tetragonal Ga2 Pd1 [I4/mmm, #139], (107) surface plane
functional: ML-r2SCAN+rVV10
vacuum work function: 4.49 eV

orthorhombic Ag3 Te2 [Ibam, #72], (010) surface plane
functional: ML-vdW-DF3-opt2
vacuum work function: 5.16 eV

orthorhombic C4 Ti6 Zn1 [Cmcm, #63], (130) surface plane
functional: ML-r2SCAN meta-GGA
vacuum work function: 3.99 eV

tetragonal Ir1 Mo2 Pd1 V1 [I-42d, #122], (100) surface plane
functional: ML-GGA-PBEsol
vacuum work function: 4.61 eV